Compound, Symmetry, Case, Functional, Remark, Result
BaYZrIn, "F-43m, cubic", -, ML-r²SCAN, -, imaginary part of the dielectric constant due to interband transitions at 1.25 eV 28
P3221 SiO2(10-10) on Cmcm InVO4(011), -, -, ML-r²SCAN+rVV10 with HSE06 band edges, -, CBM of the film relative to the substrate 2.7 eV
baghdadite (Ca3ZrSi2O9), -, "C substitutional on O, under the most favorable growth conditions for the defect", ML-r²SCAN with HSE06 band edges, further charges may be stable, charge-state 0 formation energy (EF at the VB maximum) 4.1 eV
BaCu2Au2, "I4/mmm, tetragonal", -, ML-r²SCAN, -, elastic modulus c66 12 GPa